# Estimates from a network trained on simulations for materials that may not exist (not simulated directly)

With ML-DFT-r2SCAN, we obtain for Ti5VC5 (#12) an interband ε2 (3 eV) of 14.0.
With ML-r2SCAN shifted to the HSE06 gap, we obtain for Al4CoS7 (#7) a Abbe number of 25.9.